Surrogate-model predictions

Within estimated HSE06, substitutional Ba on the Y site and an interstitial Cl atom on neighbouring sites in bixbyite Y2O3 (remark: shallow levels aren't counted) is found to have an energy of the -1/-2 transition above the valence band top of 2.93 eV.

The Mn interstitial immediately neighbouring one B atom in place of a host Ga atom in hexagonal GaN was studied in estimated HSE06, where its binding energy with pair and constituents neutral equals 1.07 eV.

Within ML-estimated HSE06, the As_C-Co_i pair in C in Fd-3m (remark: shallow levels aren't counted) is found to have a +1/0 level relative to the VBM of 2.9 eV.

Within surrogate HSE06, N on O's site next to Sr on Si's site in hafnon, HfSiO4 (remark: shallow levels aren't counted) is found to have a +2/+1 ionization level above the VBM of 1.85 eV.

Substitutional Y on the Ga sublattice paired with a Ga vacancy in InGaZnO4 in P2/m (an ordered alloy) was studied in ML-predicted HSE06, where its binding energy (positive if they attract) (Y_Ga(+1) + v_Ga(0) → Y_Ga–v_Ga(+1)) equals 1.43 eV.

Substitutional La on the Cu site as a nearest neighbour of interstitial Li in cuprite Cu2O was studied in ML-predicted HSE06, where its binding energy (positive if they attract) (between neutral defects) equals 0.01 eV.

Within surrogate HSE06, a complex of carbon replacing an oxygen atom and a Se_O substitution in monoclinic ZrO2 (remark: shallow levels aren't counted) is found to have a ε(+8/+6) measured down from the conduction band edge of 4.5 eV.

A H atom at an interstitial site beside Y in place of one Ga atom in β-Ga2O3 in C2/m was studied in ML-estimated HSE06, where its energy lowering upon pairing, Y_Ga(0) + H_i(+1) → Y_Ga–H_i(+1) equals 0.13 eV.